In place of calculations or measurements, all entries below give a machine-learned model's estimate of what the named method would yield. Some random noise has been added.

Method: ML-predicted DFT (r2SCAN); property: relaxed work of adhesion; structure: a film of TiN (001) on Ti-terminated Ti2AlC (0001) with oxygen at an areal density of 7.2 nm^-2 at the interface (remark: not checked against measurements); value: 1.1 J/m².
In ML-predicted DFT (r2SCAN), the work of separation after relaxation associated with an overlayer of Ir (111) on ReB2 (10-10) with 0.36 ML of chlorine at the buried interface (remark: not checked against measurements) is 0.0 J/m².
Using ML-predicted DFT (r2SCAN), we find that the work of separation (relaxed, with the impurity staying on whichever surface gives the lower energy) for Au (111) in contact with TaSi2 (11-21) across an interface containing 0.44 ML of nitrogen (remark: not checked against measurements) is 1.5 J/m².
As for the Ag (001)/W2C (111) boundary decorated with a sheet density of 8.2e14 sulfur atoms per cm² (remark: this method has passed no lab check, and failed one on pairs that react), the relaxed work of separation (impurity left on the energetically preferred surface) with ML-predicted r2SCAN+rVV10 comes out at about 1.2 J/m².
For a system consisting of Ca (001) on WC-terminated W2C (110) with carbon at 13.4 atoms per nm² where the two meet (remark: not checked against measurements), the ML-predicted DFT (r2SCAN) relaxed separation energy per unit area is about 1.54 J/m².
Next is the Rh (111)/β-gallia-structured Ga2O3 (010) junction incorporating carbon at 9.5 atoms per nm² (remark: this method failed a lab check: a work of adhesion's change between two substrates), where ML-predicted r2SCAN+rVV10 puts the relaxed work of separation (impurity left on the energetically preferred surface) at 1.92 J/m².
[ML-predicted r2SCAN+rVV10] The interfacial work of separation (both surfaces relaxed, impurity retained by the one that binds it more strongly) for Sn (100) on ZrSiO4 (101) with 9.1 boron atoms per square nanometre trapped beneath the film (remark: this method failed a lab check: a work of adhesion's change between two substrates) is about 0.8 J/m².
Modelling Au (111) on BaSO4 (100) with 6.1 carbon atoms per square nanometre between them (remark: not checked against measurements) with ML-predicted DFT (r2SCAN), one finds that the interfacial work of separation is 0.28 J/m².
For the Ir (111)/TiN (110) boundary decorated with carbon at 2.4 atoms per nm² (remark: this method has passed no lab check, and failed one on pairs that react), we find the ML-predicted r2SCAN+rVV10 work of separation to be 3.5 J/m².
Our ML-predicted DFT (r2SCAN) estimate of the work of separation after relaxation for the Na (110)/TaN-terminated ε-TaN-structured TaN (0001) stack with an amount of carbon equivalent to 1/4 ML between the layers (remark: not checked against measurements) is 1.7 J/m².
